Calculated results with some random noise added

[approximate HSE06] 4H-SiC, nearest-neighbor pair of an O interstitial and Cl replacing a C atom: energy released by the reaction Cl_C(+1) + O_i(-2) → Cl_C–O_i(-1) = 2.75 eV